amorphous SiO2/HfO2 with a mixed-oxide dipole layer (50% Ge, 50% Sc); ML-DFT-r2SCAN (remark: a learned potential made the glass; this method failed a lab check; the HfO2 is largely crystalline); threshold shift: -0.09 V
non-crystalline silicon tantalum oxide (Ta/(Si+Ta) = 0.08); ML-DFT-r2SCAN (remark: a learned potential made the glass); estimated gap with tail states: 4.8 eV
ZrPdGe(110) surface (F-43m); ML-r2SCAN+rVV10; surface energy: 2.2 J/m²
KCuAsO4 (Cmce), at 300 K; ML-DFT-r2SCAN; isotopically pure lattice thermal conductivity: 1.9 W/(m K)